## lanthanum gallium telluride La3GaTe6 in No. 36
ML-HSE06 results
predicted band gap: 1.5 eV

## Ag2HgSnTeSe3 in Cm
ML-GW (G₀W₀@HSE06) results
predicted band gap: 0.5 eV